Calculated results with some random noise added

approximate hybrid DFT (HSE06) run on wurtzite GaN [P63mc], P on N's site next to interstitial N finished: transition level above valence band (+1/0) = 2.35 eV
approximate hybrid DFT (HSE06) run on HfSiO4 [I41/amd], P on Si's site next to P on Si's site finished: transition level above valence band (0/-2) = 6.8 eV
approximate hybrid DFT (HSE06) run on β-Si3N4 [P63/m], C on Si's site finished: transition level above valence band (0/-2) = 4.76 eV
approximate hybrid DFT (HSE06) run on C [Fd-3m, #227], C self-interstitial next to a substitutional B atom (Cᵢ–B_{C}) finished: transition level above valence band (-1/-2) = 4.98 eV
approximate hybrid DFT (HSE06) run on monoclinic HfO₂ [P2₁/c, #14], Li interstitial (Liᵢ) (remark: some electrons of Li_i(-1) may be the host's own) finished: transition level above valence band (+1/-1) = 5.36 eV
approximate hybrid DFT (HSE06) run on β-Ga2O3 [C2/m], Fe on Ga's site next to N on O's site (remark: the host may rearrange around Fe_Ga–N_O(+4); Fe_Ga–N_O(+4) may not be converged; Fe_Ga–N_O(+2) has rearranged away from the named sites; the host may rearrange around Fe_Ga–N_O(+2)) finished: transition level above valence band (+4/+2) = 0.85 eV
approximate hybrid DFT (HSE06) run on α-quartz SiO2 [P3221], B on Si's site next to interstitial F (remark: B_Si–F_i(0) can rearrange into a lower defect; B_Si–F_i can rearrange into a lower defect) finished: transition level above valence band (0/-1) = 3.72 eV
approximate hybrid DFT (HSE06) run on cubic Sc2O3 [Ia-3], Zr on Sc's site next to a vacancy of O finished: transition level above valence band (+1/0) = 4.85 eV
approximate hybrid DFT (HSE06) run on 4H-SiC, Sc dopant on a Si site next to a P dopant on a Si site (ScSi–PSi) finished: transition level above valence band (+1/0) = 0.5 eV
approximate hybrid DFT (HSE06) run on monoclinic ZrO₂ [P2₁/c, #14], N dopant on an O site next to an Al dopant on a Zr site (NO–AlZr) finished: transition level above valence band (+3/+2) = 1.47 eV
approximate hybrid DFT (HSE06) run on cubic BAs, B vacancy (VB) finished: transition level above valence band (0/-1) = 0.7 eV
approximate hybrid DFT (HSE06) run on h-BN, Mg dopant on a B site next to a Be dopant on a B site (MgB–BeB) (remark: Be_B–Mg_B(-1) has rearranged away from the named sites; Be_B–Mg_B(-2) has rearranged away from the named sites) finished: transition level above valence band (-1/-2) = 2.3 eV